Surrogate-model predictions

Cd(0001)/KNdTe₂(10-11) junction
functional: estimated r2SCAN+rVV10
remark: this method failed a lab check: work of separation
work of separation: 0.4 J/m²

Hf₂S(0001)/LaMg(100) junction
functional: estimated r2SCAN+rVV10
work of separation: 2.8 J/m²

TiSi₂(010) (Fddd)/Pm(0001) junction
functional: estimated r2SCAN+rVV10
work of separation: 2.7 J/m²

LaGa₂(0001)/FeNi(101) junction
functional: estimated r2SCAN+rVV10
work of separation: 3.4 J/m²

Ir(111) on Ta-ended TaN(10−12) (tungsten carbide structure)
functional: estimated r2SCAN+rVV10
remark: this method has passed no lab check, and failed one on pairs that react
work of separation: 5.5 J/m²

Pbca ZnSb(001) on P21/c ZrO2(111)
functional: estimated r2SCAN+rVV10
work of separation: 0.5 J/m²

In(101)/Po(100) junction
functional: estimated r2SCAN+rVV10
work of separation: 0.7 J/m²

HoHg(100)/LaTe(100) junction
functional: estimated r2SCAN+rVV10
work of separation: 1.5 J/m²

YB₆(111)/Fe₃Al(110) junction
functional: estimated r2SCAN+rVV10
work of separation: 2.9 J/m²

P6/mmm ZrB2(11-20) on P-6m2 NbN(10-10)
functional: estimated r2SCAN+rVV10
work of separation: 3 J/m²

Na(110)/B-terminated ScB₂(11−21) (aluminium diboride structure) interface
functional: estimated r2SCAN+rVV10
remark: this method has passed no lab check, and failed one on pairs that react
work of separation: 1.5 J/m²

Sr₂Ru₃O₁₀(10-1)/ZnSe(100) junction
functional: estimated r2SCAN+rVV10
remark: this method failed a lab check: work of separation
work of separation: 1.1 J/m²

NbIr₃(110)/BaMoO₄(001) junction
functional: estimated r2SCAN+rVV10
remark: this method failed a lab check: work of separation
work of separation: 1.3 J/m²

CuAl₂(110)/BaPd(010) junction
functional: estimated r2SCAN+rVV10
work of separation: 1.5 J/m²

Cu(111)/SnO(001) junction
functional: estimated r2SCAN+rVV10
remark: this method failed a lab check: work of separation
work of separation: 1.3 J/m²

Fm-3m CoSi2(110) on P4/mmm TaRu(101)
functional: estimated r2SCAN+rVV10
work of separation: 4.7 J/m²

body-centered cubic W(100)/NiGe(001) junction
functional: estimated r2SCAN+rVV10
work of separation: 4.2 J/m²

CoGa(110)/Li(110) junction
functional: estimated r2SCAN+rVV10
work of separation: 2.1 J/m²

TiO(20-1)/SrGa₄(112) junction
functional: estimated r2SCAN+rVV10
work of separation: 1.5 J/m²

LaTe(100)/TaAs(101) junction
functional: estimated r2SCAN+rVV10
work of separation: 2 J/m²

Fm-3m Al(100) on Pmmn RuB2(110)
functional: estimated r2SCAN+rVV10
work of separation: 3 J/m²

HoS(100)/Bi₂Se₃O₁₀(110) junction
functional: estimated r2SCAN+rVV10
remark: this method failed a lab check: work of separation
work of separation: 1.5 J/m²

ScSi(001)/TiSi₂(111) (Fddd) junction
functional: estimated r2SCAN+rVV10
work of separation: 2.2 J/m²

PtCoO₂(0001)/Cu₃Sn(100) junction
functional: estimated r2SCAN+rVV10
work of separation: 4.8 J/m²

I-43d Y2C3(100) on Fd-3m Ge(100)
functional: estimated r2SCAN+rVV10
remark: this method failed a lab check: work of separation
work of separation: 2.1 J/m²

Ba(110)/ZnAl₂O₄(001) (spinel structure) interface
functional: estimated r2SCAN+rVV10
remark: this method failed a lab check: a work of adhesion's change between two substrates
work of separation: 1.5 J/m²

CoSi(100)/WC(10-10) junction
functional: estimated r2SCAN+rVV10
work of separation: 4 J/m²

In(001)/NbC(100) junction
functional: estimated r2SCAN+rVV10
work of separation: 1.2 J/m²

Ba₃As₁₄(010)/LaOF(100) junction
functional: estimated r2SCAN+rVV10
work of separation: 0.5 J/m²

CoSn₂(100)/CaCl₂(100) junction
functional: estimated r2SCAN+rVV10
remark: this method failed a lab check: work of separation
work of separation: 0.2 J/m²

PrOBr(001)/SrTiO₃(100) junction
functional: estimated r2SCAN+rVV10
work of separation: 0.4 J/m²

InBO₃(10-14)/K₂S₃(100) junction
functional: estimated r2SCAN+rVV10
work of separation: 0.8 J/m²